1. Rb4VBi2 [R-3m]: ML-r²SCAN+rVV10 c-axis electron effective mass 0.35 m0
2. Cu2 O2 Sc1 Se2 Y1 [P4mm]: ML-r2SCAN c-axis electron effective mass 2.45 m0
3. Pd1 Se3 Y2 [Pnma]: ML-r²SCAN+rVV10 c-axis electron effective mass 0.98 m0
4. Ca8 Cl3 H7 I21 Rb1 [Pna2$_{1}$]: ML-r²SCAN+rVV10 c-axis electron effective mass 2.21 m0
5. Y3GaSe6 [Cmc21]: ML-r²SCAN+rVV10 c-axis electron effective mass 0.96 m0
6. cobalt carbonate [R$\bar{3}$]: ML-r²SCAN+U c-axis electron effective mass 21.9 m0
7. Cs1 Ge1 [Imm2]: ML-r²SCAN+rVV10 c-axis electron effective mass 0.65 m0
8. Cl1 F2 Nd1 [P1]: ML-r2SCAN c-axis electron effective mass 2.72 m0
9. Ag1 F1 S1 Zn1 [P4/nmm]: ML-r2SCAN c-axis electron effective mass 0.35 m0
10. Ca1 Hf2 O7 S1 [P$\bar{1}$]: ML-r2SCAN c-axis electron effective mass 2.68 m0
11. As1 K1 O8 Se2 [P$\bar{3}$]: ML-r2SCAN c-axis electron effective mass 1.49 m0
12. Mg1 O6 Sc2 Sn1 [R3]: ML-r²SCAN+U c-axis electron effective mass 0.62 m0
13. Be3 Co1 I9 Rb1 [P$\bar{6}$c2]: ML-r2SCAN c-axis electron effective mass 22.1 m0
14. C$_{6}$H$_{8}$FeKCl$_{3}$O$_{10}$ [P2/c]: ML-r²SCAN+U+rVV10 c-axis electron effective mass 8.3 m0
15. Al2 O5 Si1 [Pnnm]: ML-r²SCAN+U c-axis electron effective mass 0.47 m0
16. Tl2NiAg2Hg6F18 [Cmmm]: ML-r2SCAN c-axis electron effective mass 0.80 m0